| crystal | symmetry | case | theory | remark | result |
|---|---|---|---|---|---|
| ScTaSb2N3 | R-3m | - | ML-GGA-PBEsol | - | estimated energy band gap 0.0 eV |
| BaRh3Si2 | Imma, #74 | - | ML-r²SCAN | - | compression modulus 147 GPa |
| Sc6Ti6Ta4C15 | Im-3m, #229 | - | ML-r²SCAN | - | shear modulus G 173 GPa |
| amorphous Ga76Si24 oxide | - | - | ML-r2SCAN with HSE06's shift | a learned potential made the glass; this method failed a lab check | estimated E_g (Tauc) 3.9 eV |
| Cu16Zn7GeSi8Se24S8 | Cm | (40-1) surface | ML-r²SCAN | - | surface formation energy 0.4 J m⁻² |
| Na2Cr2AsSe6 | P-1, #2 | interstitial Ag (Ag_i) | an ML model of the study of a defect (r2SCAN, against HSE06's band edges) | further charges may be stable | formation energy of the defect with the Fermi level at mid-gap, under growth conditions that favour it 0.7 eV |
| In0.75Ga0.25As0.6875P0.3125/ZnCdS (31.25% Zn) heterojunction, strained to InP (001) | - | - | ML-HSE06 with spin–orbit coupling | this method failed a lab check | conduction band discontinuity ΔE_c (positive if higher in Zn0.3125Cd0.6875S) 0.2 eV |
| ZnTe(110) (F-43m) on CaCrO4(100) (I41/amd) | - | - | ML-r2SCAN+rVV10 with HSE06 band edges | - | valence band discontinuity ΔE_v (positive if higher in ZnTe) 3.3 eV |
| BaFeF5 | P21/c, #14 | - | ML-r2SCAN+U | without LO-TO splitting | highest phonon wavenumber at q = 0 (without LO–TO splitting) 577 cm⁻¹ |
| Gd2HgS4 | I-42d, #122 | - | ML-r2SCAN+rVV10 | - | compression modulus 75 GPa |
| K3Ba2Ge2IrO10 | P1, #1 | - | ML-r²SCAN | - | E_form -2.0 eV per atom |
| BaPt3Au2 | P6/mmm, #191 | - | ML-r²SCAN | - | E_form -0.5 eV per atom |
| ZnCdTe (18.75% Zn)/Hg0.6875Cd0.125Mg0.1875S0.0625Te0.9375 heterojunction, strained to Hg0.25Cd0.75Te (001) | - | - | ML-HSE06 with spin–orbit coupling | this method failed a lab check | conduction band discontinuity ΔE_c (positive if higher in Hg0.6875Cd0.125Mg0.1875S0.0625Te0.9375) -0.8 eV |
| Ba2Ga6O11 | P21/c | neutral Ba vacancy, Ba-rich | ML-r²SCAN | - | energy of formation 10.5 eV |
| amorphous Sn73Al15B7W5 oxide | - | - | ML-r2SCAN+rVV10 | a learned potential made the glass | density 6.0 g/cm^3 |
| MgBe5Pd2Te8 | P-4m2 | - | ML-r2SCAN and r2SCAN+rVV10 | - | high-frequency dielectric constant 9 |
| interface between PtTe2 and AlGaN2(000-1) | - | - | ML-r²SCAN | - | areal energy density of the interface 1.9 J m⁻² |
| amorphous B50Sr24Al21Si5 oxide | - | - | ML-r2SCAN+rVV10 | a learned potential made the glass | density 3.0 g/cm^3 |
| CaGa2N2(21-30) surface | P-6m2, #187 | from the bulk band edges | ML-HSE | - | E_vac − E_VBM 3.4 eV |
| Ti3C2Cl2/ML WSi2N4 contact | - | - | ML-r2SCAN+rVV10 with HSE06 band edges | this method failed a lab check | n-type SBH 1.9 eV |
| HfMn3(105) surface | I4mm, #107 | - | ML-r²SCAN | - | work function φ 3.9 eV |
| Fe3PtN | P-4m2, #115 | migration of the N vacancy, path: the easiest | ML-r2SCAN on a learned potential's paths | - | diffusion energy barrier 2.4 eV |
| amorphous As29Hf10Te61 | - | - | ML-r2SCAN+rVV10 | a learned potential made the glass | Young's modulus E 22 GPa |
| CaMgGe2O6 | C2/c, #15 | Li incorporated on the Mg sublattice (Li_Mg) | ML-r2SCAN with HSE06 band edges | further charges may be stable | (0/1-) level relative to the valence band maximum 1.5 eV |